Crystal & Space group & Method & Absorption cross section per particle volume (C$_{abs}$/V) for a small sphere immersed in water, 400 to 700 nm [μm²/μm³] \\
\hline
Sn$_9$Se$_2$ (tin selenide) & No. 141 & ML-DFT (r2SCAN) & 10.1 \\
InSnTe & R-3m & ML-DFT (r2SCAN) & 6.75 \\
La2RuIn8 & P4/mmm & ML-DFT (r2SCAN) & 16.1 \\
AuMo$_2$Te$_4$ (gold molybdenum telluride) & No. 12 & ML-r2SCAN+rVV10 & 8.78 \\
MoSc intermetallic & No. 62 & ML-DFT (r2SCAN) & 11.0 \\
BaPtP (barium platinum phosphide) & No. 187 & ML-r2SCAN+rVV10 & 29.7 \\
Pd$_{12}$In$_3$Si (palladium indium silicide) & No. 123 & ML-DFT (r2SCAN) & 15.1 \\
CaIrPt$_3$ intermetallic & No. 107 & ML-DFT (r2SCAN) & 14.2 \\
AcMn$_{12}$ intermetallic & No. 119 & ML-DFT (r2SCAN) & 14.8 \\
Pd$_8$AgSb$_2$ (palladium silver antimonide) & No. 71 & ML-DFT (r2SCAN) & 20.0 \\
Mg$_4$RhSiSn$_2$ & No. 187 & ML-DFT (r2SCAN) & 14.1 \\
Sr$_{10}$Zn$_4$Pd intermetallic & No. 12 & ML-r2SCAN+rVV10 & 54.7 \\